Surrogate-model predictions

Q: What does estimated r2SCAN give for diffusion of interstitial Ta in zinc-blende BAs (q=+1)?
A: The migration barrier is 2.6 eV.

Task: estimate the ML-predicted HSE06 result for diffusion of the W(Ga)-Vac(Ga) complex in zinc-blende GaP (q=-2).
Answer: migration barrier 2.41 eV

Task: estimate the ML-HSE06 result for diffusion of interstitial Ta in diamond-cubic Ge (q=+2).
Answer: migration barrier 1.73 eV

Q: What does surrogate HSE06 give for diffusion of interstitial W in 3C-SiC (q=+6)?
A: The migration barrier is 3.55 eV.

Q: What does estimated r2SCAN give for diffusion of interstitial Lu in cuprite Cu2O (q=+3)?
A: The migration barrier is 0.87 eV.

Q: What does ML-r2SCAN give for diffusion of interstitial Be in orthorhombic Si2N2O (q=0)?
A: The migration barrier is 1.26 eV.

Q: What does ML-r2SCAN give for P migration by the interstitial mechanism in ZnSe (F-43m) (zinc-blende, charge +1)?
A: The migration barrier is 0.72 eV.

Q: What does estimated r2SCAN give for diffusion of interstitial Ru in monoclinic HfO2 (q=+1)?
A: The migration barrier is 3.1 eV.

Q: What does ML-HSE06 give for diffusion of the As(S)-Vac(S) complex in zinc-blende ZnS (q=-1)?
A: The migration barrier is 2.76 eV.

Task: estimate the ML-estimated r2SCAN result for diffusion of the Be(Ni)-Vac(Ni) complex in fluorite-type NiSi2.
Answer: migration barrier 3.06 eV

Task: estimate the ML-estimated HSE06 result for diffusion of interstitial vanadium in anatase TiO2 (q=+3).
Answer: migration barrier 1.27 eV

Q: What does ML-predicted HSE06 give for diffusion of the Cu(In)-Vac(In) complex in bixbyite In2O3 (q=-5)?
A: The migration barrier is 1.81 eV.

Task: estimate the surrogate HSE06 result for diffusion of the N(As)-Vac(As) complex in zinc-blende AlAs (q=-1).
Answer: migration barrier 2.8 eV

Task: estimate the estimated r2SCAN result for diffusion of the La(Zn)-Vac(Zn) complex in zinc-blende ZnTe (q=-1).
Answer: migration barrier 1.67 eV

Task: estimate the surrogate r2SCAN result for diffusion of the Cd(C)-Vac(C) complex in rock-salt TiC.
Answer: migration barrier 4.48 eV

Task: estimate the ML-estimated r2SCAN result for diffusion of interstitial Ta in tetragonal SrTiO3 (q=+2).
Answer: migration barrier 1.85 eV

Task: estimate the ML-estimated r2SCAN result for Cd migration by the vacancy mechanism in GaN (P63mc) (wurtzite, on Ga's site, paired with a vacancy of Ga, charge -4).
Answer: migration barrier 2.2 eV

Q: What does ML-estimated r2SCAN give for Ga migration by the interstitial mechanism in SiO2 (P3221) (α-quartz, charge +3)?
A: The migration barrier is 0.2 eV.

Task: estimate the surrogate r2SCAN result for Zr migration by the interstitial mechanism in Sc2O3 (Ia-3) (bixbyite, charge +4).
Answer: migration barrier 2.26 eV

Q: What does estimated HSE06 give for diffusion of interstitial Hf in β-Si3N4 (q=+4)?
A: The migration barrier is 0.72 eV.

Q: What does ML-r2SCAN give for Cl migration by the vacancy mechanism in BN (F-43m) (zinc-blende, on N's site, paired with a vacancy of N, charge -1)?
A: The migration barrier is 7.32 eV.

Q: What does ML-r2SCAN give for Lu migration by the interstitial mechanism in GeO2 (P42/mnm) (rutile, charge +3)?
A: The migration barrier is 1.67 eV.

Q: What does ML-estimated HSE06 give for diffusion of interstitial Zr in rhombohedral YOF (q=0)?
A: The migration barrier is 1.74 eV.

Q: What does estimated r2SCAN give for diffusion of interstitial C in corundum Al2O3 (q=0)?
A: The migration barrier is 2.36 eV.

Q: What does surrogate r2SCAN give for diffusion of the Al(Nb)-Vac(Nb) complex in bcc Nb?
A: The migration barrier is 0.99 eV.

Task: estimate the ML-HSE06 result for diffusion of interstitial Mo in tetragonal ZrO2 (q=0).
Answer: migration barrier 2.32 eV

Task: estimate the ML-estimated r2SCAN result for P migration by the interstitial mechanism in SiGe (F-43m) (ordered zinc-blende, charge 0).
Answer: migration barrier 0.68 eV

Q: What does ML-estimated HSE06 give for diffusion of interstitial Ag in hexagonal La2O3 (q=+2)?
A: The migration barrier is 1.07 eV.